orthorhombic BaSiAsP (I2_12_12_1, No. 24) by ML-r²SCAN+rVV10 => electron band mass 0.41 m0
Si0.5625Ge0.4375/Al0.25Ga0.75As heterojunction, coherently strained to (001)-oriented Si by ML-HSE06 + SOC (remark: this method failed a lab check) => conduction band offset ΔE_c (positive if lower in Si0.5625Ge0.4375) 0.27 eV
orthorhombic Ti4PSi7(001) surface (I2_12_12_1, No. 24) by ML-RPBE => E_ads(H) from RPBE -0.06 eV
glassy 53.4Na2O-16.1Al2O3-30.5SiO2 (mol%) by ML-r²SCAN+rVV10 (remark: a learned potential made the glass) => density 2.61 g cm⁻³
monoclinic Li4In6O19 (Cm, No. 8) by ML-HSE06 hybrid DFT => estimated band-gap energy 3.53 eV
AgLiHgSiSe4 (I-4), Ce on Li's site, in the growth that favours it most by ML-r²SCAN with HSE06 band edges (remark: further charges may be stable) => defect formation energy E^f for a mid-gap Fermi level 1.45 eV
LaBO3 (P21/c), (100) surface by ML-r2SCAN meta-GGA => surface energy γ 0.77 J/m²
Y4GaS3 (P-3) by ML-r²SCAN+rVV10 => estimated band-gap energy 0.00 eV
tetragonal MgSnAs2 (I-42d, No. 122), As_i center by ML-HSE06 hybrid DFT (remark: further charges may be stable) => E(+1/0) - E_VBM 0.74 eV
rhombohedral LaNiH6 (R-3m, No. 166) by ML-r2SCAN meta-GGA => formation energy per atom -0.38 eV per atom
Fe3Os on a HfO2 substrate by ML-r2SCAN meta-GGA (remark: a learned potential made the glass) => unrelaxed W_ad 2.36 J/m²
crystalline W3Ta on an Al2O3 substrate, interfacial oxygen 7 nm⁻² by ML-r2SCAN meta-GGA (remark: a learned potential made the glass; this method failed a lab check) => EWF 4.73 eV
tetragonal Zn2PdO4 (P4_122, No. 91), at 300 K by ML-r2SCAN meta-GGA => lattice thermal conductivity without isotope scattering 18.1 W m-1 K-1
C6H5K2RbO7 (P21/c), Cl on O's site by ML-HSE06 hybrid DFT (remark: further charges may be stable) => E(+1/0) - E_VBM 3.10 eV
rhombohedral Pb4SeS3(01-15) surface (R-3m, No. 166), from the bulk band edges by ML-HSE06 hybrid DFT => valence band maximum below the vacuum level 4.41 eV
Zr2Co2Zn (P4/mbm) by ML-r²SCAN+rVV10 => formation energy per atom -0.23 eV per atom
crystalline Nb3Ta on a HfO2 substrate by ML-r2SCAN meta-GGA (remark: a learned potential made the glass) => unrelaxed W_ad 3.03 J/m²
tetragonal YBi2O6(103) surface (I4/mmm, No. 139) by ML-r²SCAN+rVV10 => work function φ 6.04 eV
LaSn on a ZrO2 substrate by ML-r2SCAN meta-GGA (remark: a learned potential made the glass; this method failed a lab check) => EWF 3.57 eV
glassy 79SiO2-12SrO-9TiO2 (mol%) by ML-r²SCAN+rVV10 (remark: a learned potential made the glass) => formation energy E_f -3.05 eV per atom
In0.0625Al0.875Ga0.0625As/Al0.75Ga0.25P0.6875Sb0.3125 heterojunction, coherently strained to (110)-oriented GaAs by ML-HSE06 + SOC (remark: this method failed a lab check) => conduction band offset ΔE_c (positive if lower in In0.0625Al0.875Ga0.0625As) -0.08 eV
rhombohedral MnO(SO3) (R-3, No. 148) by ML-r²SCAN+D4 (remark: without LO-TO splitting) => ω_max(Γ) 1201 cm-1
tetragonal CdGeAs2(110)/rhombohedral B(11-20) interface by ML-r²SCAN+rVV10 with HSE06 band edges => valence band offset ΔE_v (positive if lower in B) -0.49 eV
Hf(0001)/ML ZrSe2 by ML-r²SCAN+rVV10 => work per unit area to rigidly separate the interface 2.40 J/m²